Surrogate-model predictions

Within estimated r2SCAN+rVV10, cubic CaO (100) covered by cubic RuSi (100) is found to have a work of separation of 1.5 J/m².

orthorhombic CaBr2 (010) covered by cubic SnTe (100) was studied in estimated r2SCAN+rVV10, where its work of separation equals 0.3 J/m².

tetragonal CuGaS2 (103) covered by orthorhombic ZnSb (010) was studied in estimated r2SCAN+rVV10, where its work of separation equals 0.9 J/m².

tetragonal WB (112) covered by B2 TiTc (110) was studied in estimated r2SCAN+rVV10, where its work of separation equals 5.2 J/m².

Within estimated r2SCAN+rVV10, CsCl-type YbIn (100) covered by orthorhombic Cu3Ge (001) is found to have a work of separation of 2.2 J/m².

orthorhombic Y3TaO7 (110) covered by hexagonal VP (10-10) was studied in estimated r2SCAN+rVV10 (remark: this method failed a lab check: work of separation), where its work of separation equals 1.2 J/m².

rock-salt LiF (100) covered by tetragonal Cr5B3 (001) was studied in estimated r2SCAN+rVV10 (remark: this method failed a lab check: work of separation), where its work of separation equals 1.2 J/m².

Within estimated r2SCAN+rVV10, cubic V3Sb (100) covered by cubic YMg (100) is found to have a work of separation of 2.7 J/m².

bcc W (110) covered by C15 NdMg2 (111) was studied in estimated r2SCAN+rVV10, where its work of separation equals 3.2 J/m².

Within estimated r2SCAN+rVV10, tetragonal ZrO2 (101) covered by trigonal ZrS2 (0001) is found to have a work of separation of 0.5 J/m².

Within estimated r2SCAN+rVV10, rhombohedral AgScO2 (01-12) covered by hexagonal WC (10-10) (remark: this method failed a lab check: work of separation) is found to have a work of separation of 1.3 J/m².

rhombohedral Al4C3 (0001) covered by hexagonal WS2 (0001) was studied in estimated r2SCAN+rVV10, where its work of separation equals 0.4 J/m².

the Ir (111)/V2C (111) interface was studied in estimated r2SCAN+rVV10 (remark: this method has passed no lab check, and failed one on pairs that react), where its work of separation equals 4.7 J/m².

Within estimated r2SCAN+rVV10, ilmenite-type CaSnO3 (01-12) covered by orthorhombic Sr3Sn2O7 (100) is found to have a work of separation of 2 J/m².

rhombohedral Sb2Te3 (0001) covered by trigonal Ge2Sb2Te5 (0001) was studied in estimated r2SCAN+rVV10, where its work of separation equals 0.3 J/m².

the Pd (111)/C54-structured TiSi2 (001) interface was studied in estimated r2SCAN+rVV10 (remark: this method has passed no lab check, and failed one on pairs that react), where its work of separation equals 4.3 J/m².

Within estimated r2SCAN+rVV10, P63mc MoN(11-20) on P21/m ZrS3(001) (remark: this method failed a lab check: work of separation) is found to have a work of separation of 1.2 J/m².

Within estimated r2SCAN+rVV10, orthorhombic LaGaO3 (110) covered by cubic SrPd2 (111) (remark: this method failed a lab check: work of separation) is found to have a work of separation of 1.7 J/m².

Within estimated r2SCAN+rVV10, cubic BaO (100) covered by monoclinic Bi2In4S9 (100) is found to have a work of separation of 0.4 J/m².

Within estimated r2SCAN+rVV10, cubic MgS (100) covered by cubic CoSi2 (110) (remark: this method failed a lab check: work of separation) is found to have a work of separation of 0.7 J/m².

cubic LaRu2 (111) covered by hexagonal Pm (0001) was studied in estimated r2SCAN+rVV10, where its work of separation equals 2.5 J/m².

Within estimated r2SCAN+rVV10, tetragonal ZnGa2Se4 (100) covered by tetragonal SnO (001) is found to have a work of separation of 0.3 J/m².

rhombohedral Bi2Te2Se (0001) covered by trigonal Ni2In3 (0001) was studied in estimated r2SCAN+rVV10 (remark: this method failed a lab check: work of separation), where its work of separation equals 0.6 J/m².

Within estimated r2SCAN+rVV10, P4/mmm BaNb4O6(001) on P-3m1 Ge2As2Te5(0001) (remark: this method failed a lab check: work of separation) is found to have a work of separation of 0.7 J/m².

cubic CdS (100) covered by L12 ThRh3 (100) was studied in estimated r2SCAN+rVV10 (remark: this method failed a lab check: work of separation), where its work of separation equals 3.3 J/m².

tetragonal Mo5Si3 (110) covered by hexagonal Nd (0001) was studied in estimated r2SCAN+rVV10, where its work of separation equals 3.2 J/m².

Within estimated r2SCAN+rVV10, Im-3m Mo(100) on Fm-3m ThGe(100) is found to have a work of separation of 4.2 J/m².

trigonal HfSe2 (0001) covered by rhombohedral ZnSnF6 (01-12) was studied in estimated r2SCAN+rVV10, where its work of separation equals 0.2 J/m².

Within estimated r2SCAN+rVV10, Fd-3m LuRh2(110) on Pm-3m YPd3(111) is found to have a work of separation of 3.2 J/m².

Within estimated r2SCAN+rVV10, tetragonal Th2N2Te (103) covered by orthorhombic Sr2Nb2O7 (010) is found to have a work of separation of 0.9 J/m².

Within estimated r2SCAN+rVV10, orthorhombic ScAlN2 (100) [wurtzite (11-20)] covered by cuprite Cu2O (111) is found to have a work of separation of 1.8 J/m².

C2/m TaSb2(10-1) on Fm-3m ThN(100) was studied in estimated r2SCAN+rVV10, where its work of separation equals 1.7 J/m².